Machine-learning estimates for materials that may not exist.

With ML-DFT-r2SCAN, we obtain for a LaZn4 contact to O-terminated diamond(110) an areal energy density of the interface of -1.31 J/m2.
Calculations on the (001) surface of MgAu2Ga2 (space group P4/nmm) with ML-DFT-r2SCAN yield an E_vac − E_F of 4.19 eV.
With ML-r2SCAN+rVV10, we obtain for rhombohedral Ti5Al2C3(0001) grown on orthorhombic PdS2(001) (remark: this method failed a lab check) an interfacial work of separation of 3.68 J/m2.
Calculations on rhombohedral BiAlO3(11-20) grown on cubic BP(110) with ML-r2SCAN+rVV10 (remark: this method failed a lab check) yield an interfacial work of separation of 2.46 J/m2.
With ML-DFT-r2SCAN, we obtain for CaPt4P6 (space group #15) a static dielectric constant of 22.4.
With ML-HSE06+SOC, we obtain for InAs0.4375P0.5625/In0.4375Al0.1875Ga0.375As on InP(001) (remark: this method failed a lab check) an E_v(InAs0.4375P0.5625) - E_v(In0.4375Al0.1875Ga0.375As) of -0.08 eV.
Calculations on Sr4LaCoO6 (space group #71) with ML-DFT-r2SCAN yield a heat of formation of -2.75 eV/atom.
Calculations on barium-site potassium in Ba4Nb2O9 (space group #174) with ML-DFT-HSE06 (remark: further charges may be stable) yield a trap level E_t − E_v (0/1−) of 0.79 eV.